Neither calculated nor measured, every value below is a machine-learned model's estimate of what the named method would find. Some random noise has been added.

The entry for substitutional Nb on the Ge site next to the F-on-Ge substitution in germanium records the ML-predicted HSE06 complex binding energy (sum of the two neutral formation energies minus that of the neutral pair) as 2.02 eV.
The predicted segregation energy (negative when the best interface site is more stable than a site inside the semiconductor) for an interstitial S atom at the interface between Lu3Si5 and Ge(111) (remark: an idealized interface), using ML-predicted r2SCAN, is -3.91 eV.
Note on N on the Si sublattice at the interface of SiGe(110) with an overlayer of Ru2Si (remark: an idealized interface): dopant segregation energy (positive if the dopant prefers the semiconductor interior to every interface site) with ML-predicted r2SCAN is about -0.6 eV.
Method: ML-predicted HSE06; property: interstitial detachment energy (cost of moving the added interstitial far from the cluster, all species neutral); structure: Ge containing an interstitial Hf atom attached to a vacancy decorated with one Se on adjacent substitutional sites; value: 3.16 eV.
For an interstitial Na atom at the interface between NbGe2 and Si(001) (remark: an idealized interface), the ML-predicted r2SCAN minimum segregation energy (interface minus semiconductor interior, at the most favourable site) is -1.5 eV.
ML-predicted HSE06 puts the pairing energy (isolated neutral defects minus neutral pair, positive if bound) for the first-neighbour pair formed by Mn substituting for Si and a single Cr atom replacing Si in SiGe (F-43m) at about 0.3 eV.
The pair binding strength (energy by which the neutral pair lies below its separate neutral constituents) for Zr on a host lattice site and vanadium at an interstitial site on neighbouring sites in Si (Fd-3m), according to ML-predicted HSE06, is 1.6 eV.
For substitutional Cd on the Si site as a nearest neighbour of one Te atom in place of a host N atom in Si3N4, the ML-predicted HSE06 neutral-pair binding energy (positive when the pair is more stable than its separate neutral parts) is 6.63 eV.
